Values estimated by a neural network for materials that may not exist (not first-principles results).

Crystal; Theory; Free energy change per solute atom on segregation from the bulk to grain boundaries [eV]
F in Pd at 600 K; ML-r2SCAN; -0.7
Ta host with Ni solute at T = 600 K; ML-r2SCAN; -1.3
Co host with Te solute at T = 500 K; ML-r2SCAN; -0.9
Au host with O solute at T = 400 K; ML-r2SCAN; -0.4
Co host with Cd solute at T = 600 K; ML-r2SCAN; -0.7
Ru host with O solute at T = 550 K; ML-r2SCAN; -1.5
Hg in Ag at 750 K; ML-r2SCAN; -0.1
Cu host with Cd solute at T = 850 K; ML-r2SCAN; -0.5